Estimates, from a fitted model

Gd2S2.3O0.7's ML-estimated band gap is 3.08 eV.
CuIr1.1Cr0.9S4's room-temperature ML-estimated fundamental gap is 0.25 eV.
Per our discussion, BiCoS (#198) has an ML-estimated bulk modulus of 128 GPa.
Specification: ML-estimated highest phonon frequency of PrSb2Au, 147 cm⁻¹